| formula | space group | functional | static dielectric constant κ |
|---|---|---|---|
| Sb2SeS2 | R-3m | ML-r²SCAN and r²SCAN+rVV10 | 204 |
| SrMgRh2F10 | C2/c | ML-r²SCAN and HSE06 | 6.48 |
| ordered Mg0.5Cd0.5Te | Pc | ML-HSEsol | 8.4 |
| Li2MoO4 | R-3 | ML-r²SCAN | 5.19 |
| Y3MoN5 | Pbcm | ML-r²SCAN, with HSE06's ε∞ | 23.9 |
| Sr2CePuO6 | P1 | ML-PBEsol+U | 21.3 |
| Sr2Al2Pb3S8 | Pccm | ML-r²SCAN and r²SCAN+rVV10 | 29.0 |
| InTiCl6 | P-1 | ML-r²SCAN+U and HSE06 | 6.8 |
| LaP24N41 | P42/mcm | ML-r²SCAN | 9.0 |
| Pt7Ti3O20 | Cmmm | ML-r²SCAN | 21.0 |
| Li2Cr2BiSNO4 | P-1 | ML-r²SCAN | 18.9 |
| AgWSbO6 | P-4m2 | ML-r²SCAN0 | 17.4 |
| Li2S·5H2O | Cmcm | ML-r²SCAN | 5.98 |
| ordered In1.5Al0.5Ge0.5Si0.5As2 | P1 | ML-r²SCAN and r²SCAN+rVV10 | 14.4 |
| Ba2Al2Se5 | C2/c | ML-r²SCAN and r²SCAN+rVV10 | 11.1 |
| NaGdTiO4 | P4/nmm | ML-r²SCAN and HSE06 | 25.8 |
| Nd3CuGeS7 | P1 | ML-r²SCAN and PBEsol+U | 15.9 |
| Cd5Te3SO | P21 | ML-r²SCAN and r²SCAN+rVV10 | 11.6 |
| BiSbO4 | Pnna | ML-r²SCANh | 21.2 |
| Bi5O7(NO3) | P21/c | ML-r²SCANh | 22.0 |
| AgGaTe2 | Pbca | ML-HSEsol | 11.6 |
| CaMnSeO4 | P4/mmm | ML-r²SCAN+U and HSE06 | 11.5 |
| CaGe4O9 | C2 | ML-r²SCAN | 11.2 |
| SrLaS2O8 | I-4 | ML-r²SCAN+U and HSE06 | 10.7 |
| NiRuTaO6 | Pmn21 | ML-r²SCAN+U and HSE06 | 35.0 |
| SrLu2Sn2GeO10 | P2/c | ML-r²SCAN | 14.2 |
| AgC2S2O6F6 | P-1 | ML-r²SCAN+rVV10 and HSE06 | 4.32 |
| Mg3Mn2Nb2Fe4O16 | Pc | ML-r²SCAN+U, with HSE06's ε∞ | 23.3 |
| C10H14O5 | P-1 | ML-r²SCAN | 3.89 |
| K2GeSe3 | P-1 | ML-HSEsol | 7.4 |
| Sr2O(CN2) | R-3m | ML-r²SCAN | 9.5 |
| Cs3K2AgBi2 | R-3m | ML-r²SCAN and r²SCAN+rVV10 | 12.5 |